1. LiSn4Se4Ge4 [F-43m], (311) surface plane: ML-r²SCAN surface formation energy 0.36 J/m^2
2. amorphous Al55Si45 oxynitride with 12% N: an ML model of a learned potential mass density (ρ) 2.67 g/cm^3
3. BaGe6B6As2O27 [C2]: ML-r²SCAN effective hole mass 9.7 m₀
4. KMgScWO6 [R3m]: ML-r2SCAN, quasi-harmonic to first order average linear CTE at room temperature (r2SCAN) 9.7 ppm/°C